Machine-learning estimates for known or invented materials:

Task: estimate the ML-DFT-r2SCAN result for NH$_{4}$LiBeF$_{4}$ [Pna2$_{1}$, orthorhombic].
Answer: largest shear thickness coupling k2 6.5 %

Task: estimate the ML-r2SCAN+rVV10 and r2SCAN result for Sr$_{3}$P$_{4}$ [Fdd2, orthorhombic].
Answer: largest shear thickness coupling k2 0.4 %

Task: estimate the ML-DFT-r2SCAN result for Al$_{4}$Ba$_{4}$Si$_{2}$S$_{7}$O$_{7}$ [Imm2, orthorhombic].
Answer: largest shear thickness coupling k2 2.5 %

Q: What does ML-r2SCAN+U and HSE06 give for SnMnLaCdN$_{6}$ [P1, triclinic]?
A: The largest shear thickness coupling k2 is 8.3 %.

Q: What does ML-DFT-r2SCAN give for Cu$_{4}$B$_{4}$TeSe$_{7}$ [P1, triclinic]?
A: The largest shear thickness coupling k2 is 0.4 %.

Q: What does ML-r2SCAN and HSE06 give for Cu(NO3)2 [Pmn21]?
A: The largest shear thickness coupling k2 is 2.4 %.

Q: What does ML-DFT-r2SCAN give for MoCoBi [F-43m]?
A: The largest shear thickness coupling k2 is 17.2 %.

Task: estimate the ML-DFT-r2SCAN result for Sb$_{2}$O$_{9}$Se$_{2}$ [P4$_{1}$2$_{1}$2, tetragonal].
Answer: largest shear thickness coupling k2 0.6 %

Task: estimate the ML-r2SCAN+U and HSE06 result for Nb4VO12 [P1].
Answer: largest shear thickness coupling k2 19.1 %

Task: estimate the ML-r2SCAN+rVV10 and r2SCAN result for BiAsOBr$_{4}$ [C2, monoclinic].
Answer: largest shear thickness coupling k2 5.9 %

Task: estimate the ML-DFT-r2SCAN result for Co$_{2}$VScSb$_{2}$ [Pmn2$_{1}$, orthorhombic].
Answer: largest shear thickness coupling k2 6.5 %

Task: estimate the ML-DFT-r2SCAN result for MgCd4O5 [P3m1].
Answer: largest shear thickness coupling k2 23.4 %